Properties predicted by machine learning for real and hypothetical materials

According to ML-r2SCAN with HSE06 band edges, a Mn-on-Ge substitution (Mn_Ge) in Ge1 O4 Sr2 (space group Pna21, no. 33) (under the most favorable growth conditions for the defect) (remark: further charges may be stable) has a formation energy with Fermi level in mid gap of 0.50 eV.

According to an ML model of the study of a defect (r2SCAN, against HSE06's band edges), an interstitial Br atom (Br_i) in B2 Be3 N8 Si3 (space group Pc, no. 7) (remark: further charges may be stable) has a defect's formation energy in mid-gap, under the growth that favours it of 8.67 eV.

According to ML-r2SCAN+rVV10 with HSE06 band edges, a N-on-Se substitution (N_Se) in Ge1 Se2 (space group P21/c, no. 14) (under the most favorable growth conditions for the defect) (remark: further charges may be stable) has a formation energy with Fermi level in mid gap of 2.44 eV.

At the ML-r2SCAN with HSE06 band edges level, a Zr-on-Sc substitution (Zr_Sc) in O6 Sc1 Y3 (space group Cmc21, no. 36) (under the most favorable growth conditions for the defect) (remark: further charges may be stable) shows a formation energy with Fermi level in mid gap of -1.14 eV.

According to ML-r2SCAN with HSE06 band edges, a Se self-interstitial (Se_i) in Rb2 Se4 W1 (space group Pnma, no. 62) (under the most favorable growth conditions for the defect) (remark: further charges may be stable) has a formation energy with Fermi level in mid gap of 0.77 eV.

At the ML-r2SCAN with HSE06 band edges level, O on N's site in SrMg3TiN4 (space group I41/a) (in the growth that favours it most) (remark: further charges may be stable) shows a formation energy with Fermi level in mid gap of 0.13 eV.

At the ML model of the study of a defect (r2SCAN+rVV10, against HSE06's band edges) level, interstitial B in Sb8Se3S9 (space group P-1) (remark: further charges may be stable) shows a defect's formation energy in mid-gap, under the growth that favours it of 0.94 eV.

At the ML-r2SCAN+rVV10 with HSE06 band edges level, a Li-on-Mg substitution (Li_Mg) in Cd3 Mg2 S4 Te1 (space group I-4m2, no. 119) (under the most favorable growth conditions for the defect) (remark: further charges may be stable) shows a formation energy with Fermi level in mid gap of 0.03 eV.

At the ML-r2SCAN with HSE06 band edges level, an O self-interstitial (O_i) in Mg2 O4 Si1 (space group Imma, no. 74) (under the most favorable growth conditions for the defect) (remark: further charges may be stable) shows a formation energy with Fermi level in mid gap of 3.58 eV.

At the ML-r2SCAN with HSE06 band edges level, a Li-on-Be substitution (Li_Be) in Be1 Se1 (space group F-43m, no. 216) (under the most favorable growth conditions for the defect) (remark: further charges may be stable) shows a formation energy with Fermi level in mid gap of 0.06 eV.

At the ML-r2SCAN with HSE06 band edges level, a Sb-on-Ge substitution (Sb_Ge) in Ge1 Li1 O5 Ta1 (space group C2/c, no. 15) (under the most favorable growth conditions for the defect) (remark: further charges may be stable) shows a formation energy with Fermi level in mid gap of 0.25 eV.

At the ML-r2SCAN with HSE06 band edges level, Fe on In's site in In3FeO6 (space group R-3) (in the growth that favours it most) (remark: further charges may be stable) shows a formation energy with Fermi level in mid gap of 0.40 eV.

At the ML model of the study of a defect (r2SCAN, against HSE06's band edges) level, an Al-on-C substitution (Al_C) in C1 S2 (space group I-42d, no. 122) (remark: further charges may be stable) shows a defect's formation energy in mid-gap, under the growth that favours it of 1.12 eV.

According to ML-r2SCAN with HSE06 band edges, an O vacancy (V_O) in Cs1 I2 K1 O16 S4 (space group P-1, no. 2) (under the most favorable growth conditions for the defect) (remark: further charges may be stable) has a formation energy with Fermi level in mid gap of 1.23 eV.

At the ML-r2SCAN+rVV10 with HSE06 band edges level, an interstitial H atom (H_i) in cubic CsK2Sb (under the most favorable growth conditions for the defect) (remark: further charges may be stable) shows a formation energy with Fermi level in mid gap of 1.42 eV.

At the ML-r2SCAN+rVV10 with HSE06 band edges level, an Al-on-Mg substitution (Al_Mg) in Ag1 In1 Mg2 Se4 (space group Cm, no. 8) (under the most favorable growth conditions for the defect) (remark: further charges may be stable) shows a formation energy with Fermi level in mid gap of 0.15 eV.

According to ML-r2SCAN+rVV10 with HSE06 band edges, a Be-on-Bi substitution (Be_Bi) in Bi1 Na3 Se6 Tm2 (space group C2/m, no. 12) (under the most favorable growth conditions for the defect) (remark: further charges may be stable) has a formation energy with Fermi level in mid gap of 0.52 eV.

At the ML-r2SCAN with HSE06 band edges level, Li on Sr's site in Sr2Cu2HfS5 (space group C2/m) (in the growth that favours it most) (remark: further charges may be stable) shows a formation energy with Fermi level in mid gap of 0.42 eV.

According to ML-r2SCAN with HSE06 band edges, a Zn vacancy (V_Zn) in Li4 N2 Zn1 (space group R-3m, no. 166) (under the most favorable growth conditions for the defect) (remark: further charges may be stable) has a formation energy with Fermi level in mid gap of 1.90 eV.

At the ML-r2SCAN with HSE06 band edges level, an Er-on-Ba substitution (Er_Ba) in Ba1 Mg3 N4 Ti1 (space group Cm, no. 8) (under the most favorable growth conditions for the defect) (remark: further charges may be stable) shows a formation energy with Fermi level in mid gap of 1.37 eV.

According to an ML model of the study of a defect (r2SCAN, against HSE06's band edges, with one trapped carrier's self-interaction removed), an As-on-Se substitution (As_Se) in Se4 Sn1 Sr3 (space group I-43m, no. 217) (remark: further charges may be stable) has a defect's formation energy in mid-gap, under the growth that favours it of 0.51 eV.

According to ML-r2SCAN+rVV10 with HSE06 band edges, a S self-interstitial (S_i) in Cd1 Hg3 S4 (space group P-43m, no. 215) (under the most favorable growth conditions for the defect) (remark: further charges may be stable) has a formation energy with Fermi level in mid gap of 1.16 eV.

According to ML-r2SCAN with HSE06 band edges, S on P's site in BaCuSi2P3 (space group P21/m) (in the growth that favours it most) (remark: further charges may be stable) has a formation energy with Fermi level in mid gap of 1.36 eV.

According to ML-r2SCAN+rVV10 with HSE06 band edges, a Cr-on-Ni substitution (Cr_Ni) in Ni1 O1 (space group Pbcm, no. 57) (under the most favorable growth conditions for the defect) (remark: further charges may be stable) has a formation energy with Fermi level in mid gap of 1.22 eV.